Estimates, from a fitted model

The standard ML-estimated H_V of Mn2.62Fe0.04Rh5B2 (space group P4/mbm) is 5.4 GPa. Recall: the ML-estimated Vickers hardness of YPtSe (P213) is 565 HV. Figure 3. Structure of Fe5SiRh2, whose ML-estimated indentation hardness is 3.19 GPa.